Estimated by a model fitted to DFT

crystal & space group & case & method & remark & result \\
\hline
hexagonal GaN & - & defect pair of a lanthanum substitutional on gallium and a vanadium interstitial defect & surrogate hybrid DFT (HSE06) & - & binding energy E$_b$ for La$_{\mathrm{Ga}}^{0}$ + vanadium$_{\mathrm{i}}^{+2}$ ⇌ (La$_{\mathrm{Ga}}$-vanadium$_{\mathrm{i}}$)$^{+2}$ (energy released on pairing) 0.39 eV \\
monoclinic HfO2 & P21/c & Y on Hf's site next to interstitial N & ML-estimated hybrid DFT (HSE06) & shallow levels aren't counted & (-1/-2) double acceptor level below the conduction band 2.83 eV \\
alpha-quartz SiO$_2$ & - & fluorine–potassium defect pair (F$_{\mathrm{i}}$–K$_{\mathrm{i}}$) & ML-estimated hybrid DFT (HSE06) & - & binding energy E$_b$ for Fermi level at the valence band maximum (energy released on pairing) -0.48 eV \\
α-Al2O3 & R-3c & Mg on Al's site next to interstitial Co & surrogate hybrid DFT (HSE06) & shallow levels aren't counted & (-1/-2) double acceptor level above the valence band 7.59 eV \\
wurtzite AlN & - & scandium–tin defect pair (Sc$_{\mathrm{Al}}$–Sn$_{\mathrm{Al}}$) & surrogate hybrid DFT (HSE06) & shallow levels aren't counted & (+1/-1) transition level above the valence band 4.36 eV \\
beta-Ga$_2$O$_3$ & No. 12 & selenium–gallium defect pair (Se$_{\mathrm{O}}$–Ga$_{\mathrm{i}}$) & surrogate hybrid DFT (HSE06) & shallow levels aren't counted & (+3/+1) transition level below the conduction band 0.6 eV \\
tetragonal rutile tin dioxide & - & defect pair of a substitutional Re impurity at the Sn site and a substitutional Mn impurity at the Sn site & ML-predicted hybrid DFT (HSE06) & - & binding energy E$_b$ for neutral pair from neutral constituents (energy released on pairing) 1.25 eV \\
monoclinic ZrO2 & P21/c & Hf on Zr's site next to interstitial K & ML-hybrid DFT (HSE06) & - & binding energy E$_b$ for Hf$_{\mathrm{Zr}}^{0}$ + K$_{\mathrm{i}}^{+1}$ ⇌ (Hf$_{\mathrm{Zr}}$-K$_{\mathrm{i}}$)$^{+1}$ (energy released on pairing) 0.05 eV \\